Learned estimates of DFT results (not first-principles results):

Q: What does ML-r2SCAN+rVV10 with HSE06 band edges give for Pb incorporated on the Bi sublattice in monoclinic YBiSe3 (space group P2_1/m, monoclinic) (defect formation energy minimized over growth conditions) (remark: further charges may be stable)?
A: The formation energy (EF = Eg/2) is 0.14 eV.

Task: estimate the ML-HSE06 hybrid DFT result for the (110) surface of Th3SnO8 (space group P2/c) (from the bulk band edges).
Answer: valence band maximum below the vacuum level 6.53 eV

Task: estimate the ML-HSE06+SOC result for the junction between In0.625Ga0.375As0.125P0.875 and In0.125Al0.875As grown on AlP0.8125Sb0.1875(001) (remark: this method failed a lab check).
Answer: CBO (In0.125Al0.875As − In0.625Ga0.375As0.125P0.875) 0.07 eV

Task: estimate the ML-r2SCAN meta-GGA result for rhombohedral Be27PoS26 (space group R3m, rhombohedral).
Answer: mh 0.82 m₀

Q: What does ML-r2SCAN with HSE06's shift give for amorphous Zr–Te–Se (57 at.% Zr, 18 at.% Te and 25 at.% Se) (remark: a learned potential made the glass; this method failed a lab check)?
A: The predicted optical band gap (Tauc) is 2.41 eV.

Q: What does ML-r2SCAN+rVV10 with HSE06 band edges give for monolayer GaS on TaC(100) (remark: this method failed a lab check)?
A: The Schottky barrier to the conduction band is 0.30 eV.

Q: What does ML-r2SCAN+rVV10 give for orthorhombic SrCo5P3(112) surface (space group Cmcm, orthorhombic)?
A: The surface formation energy is 1.83 J m-2.

Q: What does ML-r2SCAN+rVV10 give for tungsten ditelluride (001) on indium oxide (100) (remark: this method failed a lab check)?
A: The work of separation (WoS) is 0.64 J m-2.

Task: estimate the ML-r2SCAN meta-GGA result for a neutral O-site vacancy in cubic Sr3Ga2Ge3O12 (space group Ia-3d, cubic) (O-rich chemical potentials).
Answer: formation energy E_f 4.29 eV

Task: estimate the ML-HSE06 hybrid DFT result for orthorhombic HoIrO4 (space group Pnnm, orthorhombic) (remark: 4f levels left out).
Answer: predicted energy gap 1.29 eV

Task: estimate the ML-HSE06, on the structure from r2SCAN+U+rVV10 result for trigonal FrCe(SO4)2 (space group P-3, trigonal).
Answer: high-frequency dielectric constant 2.49

Q: What does ML-HSE06 hybrid DFT give for N incorporated on the P sublattice in cubic indium phosphide (InP) (space group F-43m, cubic) (remark: further charges may be stable)?
A: The (1+/0) level relative to the valence band maximum is 0.01 eV.

Q: What does ML-r2SCAN meta-GGA give for orthorhombic YMn3Sn10Pd17Pt6 (space group Cmcm, orthorhombic)?
A: The ħω_p is 3.33 eV.

Task: estimate the ML-r2SCAN meta-GGA result for rhombohedral Ba7Y38HgS14O2 (space group R3, rhombohedral).
Answer: bulk elastic modulus 46.5 GPa

Task: estimate the ML-r2SCAN+rVV10 result for Pnma TiSi(110) on Fm-3m NaCl(100) (remark: this method failed a lab check).
Answer: work of separation (WoS) 0.44 J m-2

Q: What does ML-r2SCAN meta-GGA give for ZrAg/silica (remark: a learned potential made the glass)?
A: The unrelaxed W_sep is 0.81 J m-2.

Task: estimate the ML-HSE06 hybrid DFT result for orthorhombic SrZn2Cd6Se9 (space group P2_12_12_1, orthorhombic).
Answer: predicted energy gap 1.83 eV

Task: estimate the ML-r2SCAN meta-GGA result for tetragonal Li3HoF6(101) surface (space group I4/mmm, tetragonal).
Answer: surface formation energy 0.51 J m-2

Task: estimate the ML-r2SCAN+rVV10 result for tetragonal AgBiSiTe4(100) surface (space group I-4, tetragonal).
Answer: valence band maximum below the vacuum level 5.17 eV

Q: What does ML-r2SCAN meta-GGA give for orthorhombic ThH2S (space group Pmmn, orthorhombic)?
A: The E_f is -1.29 eV/atom.

Task: estimate the ML-r2SCAN+rVV10 with HSE06 band edges result for a film of lanthanum zirconate (110) on Cu2CdSiS4(010).
Answer: VBO (La2Zr2O7 − Cu2CdSiS4) -1.57 eV

Task: estimate the ML-r2SCAN+rVV10 with HSE06 band edges result for N incorporated on the Te sublattice in tetragonal Ga2GeTe (space group I-42d, tetragonal) (remark: further charges may be stable).
Answer: acceptor ionization energy (0/1-) 0.00 eV

Task: estimate the ML-r2SCAN+U+rVV10 on a learned potential's paths result for Pd migration by the vacancy mechanism in PdBr2 (space group R-3m) (charge: 2, path: the easiest).
Answer: diffusion energy barrier 1.03 eV

Task: estimate the ML-r2SCAN with HSE06 band edges result for the Ga2AsSb(001)–NiZn interface (remark: this method failed a lab check).
Answer: Schottky barrier to the conduction band 0.10 eV